Values estimated by a neural network for known or invented materials.

[ML-r2SCAN meta-GGA] Sr₂Zn₃ (Cmcm): plasma energy = 4.07 eV
[ML-r2SCAN+rVV10] C₈H₁₂O₈Si (P4̄2₁c): formation enthalpy = -0.77 eV/atom
[ML-r2SCAN meta-GGA] Ca₂O₆TeZn (C2/m): compression modulus = 143 GPa
[ML-r2SCAN+rVV10] Ag₂Ba₂NpS₅ (C2/m), neutral vacancy on the Ba sublattice, Ba-rich chemical potentials: formation enthalpy = 6.67 eV
[ML-r2SCAN+rVV10 with HSE06 band edges] HgCdTeSe (R3m), Li on Hg's site (remark: further charges may be stable): (0/1-) defect level above the top of the valence band = 0.02 eV
[ML-r2SCAN meta-GGA] amorphous Si93Au3Bi4 oxide (remark: a learned potential made the glass): DC dielectric constant = 4.20
[ML-HSE06 hybrid DFT] B₂Hf₂O₁₇Rh₂V₃ (P2₁/c): optical dielectric constant = 5.10
[ML-r2SCAN meta-GGA] a-B₀.₃₈Nb₀.₂₇Si₀.₂₄Zr₀.₁₁O₁.₉₄ (remark: a learned potential made the glass): DC dielectric constant = 8.4
[ML-r2SCAN meta-GGA] Au₃BaMg₅ (Cmcm), (101) slab: E_vac − EF = 3.29 eV
[ML-r2SCAN with hybrid band edges] a-Si₀.₉Ho₀.₁O₁.₉₅/MoTe₂ monolayer gate stack (remark: a learned potential made the glass; this method failed a lab check; 4f levels left out): conduction band offset of Si₀.₉Ho₀.₁O₁.₉₅ with respect to MoTe₂ = 2.23 eV
[ML-r2SCAN+rVV10] LaGaTe3 (P-1): compression modulus = 29.7 GPa
[ML-r2SCAN meta-GGA] Sc4Al4O11 (P1): electronic contribution to the dielectric constant from r2SCAN = 4.97
[ML-r2SCAN meta-GGA] HfIrMnZr (F4̄3m), Hf_Zr + Zr_Hf antisite pair, charge: 0: energy cost of swapping two nearby atoms = -0.10 eV
[ML-r2SCAN+rVV10] Al₂SbScSe₅ (Cmc2₁): formation enthalpy = -1.04 eV/atom
[ML-r2SCAN+rVV10 with HSE06 band edges] LaCu₂(0001) (P6/mmm) on Ba₂SnO₄(001) (I4/mmm) (remark: this method failed a lab check): n-type barrier height = 0.79 eV
[ML-r2SCAN with hybrid band edges] a-GaO₁.₂₉N₀.₁₄/Si gate stack (remark: a learned potential made the glass; this method failed a lab check): conduction band offset of Ga₁O₁.₂₉N₀.₁₄ with respect to Si = -0.63 eV
[ML-r2SCAN meta-GGA] Nb₆NiW (Pm3̄), (321) slab: surface formation energy = 2.62 J/m²
[ML-HSE06 hybrid DFT] BiCs₃O₇W (P3̄1m): estimated E_gap = 2.73 eV
[ML-r2SCAN meta-GGA] Br₃IKNa₃ (C2/c), (110) slab: surface formation energy = 0.19 J/m²
[ML-r2SCAN+rVV10] amorphous strontium lanthanum barium oxynitride (Sr₀.₅₂La₀.₂₄Ba₀.₂₄O₀.₆₃₂N₀.₃₂₅) (remark: a learned potential made the glass): Young's modulus (Y) = 43.2 GPa
[ML-r2SCAN meta-GGA] SSbSc (I4/mmm), (001) slab: E_vac − EF = 5.12 eV
[ML-r2SCAN meta-GGA] La₆MnS₁₄Sn₂ (P3): electronic contribution to the dielectric constant from r2SCAN = 6.61
[ML-r2SCAN+rVV10 with HSE06 band edges] InGaS2 (Pmn21), O on S's site (remark: further charges may be stable): (0/1-) defect level above the top of the valence band = 2.15 eV
[ML-r2SCAN+U] AcAsMnO₆ (I4̄): electron effective mass = 11.2 m0